Output of a DFT surrogate for known or invented materials (not calculations):

Task: estimate the ML-r2SCAN+U result for YCoF7 (space group P2_1/c).
Answer: clamped-ion dielectric permittivity ε(∞) 2.92

Q: What does ML-hybrid DFT (HSE06) give for Ba2Ra4Sb6O21 (space group I-4)?
A: The clamped-ion dielectric permittivity ε(∞) is 3.48.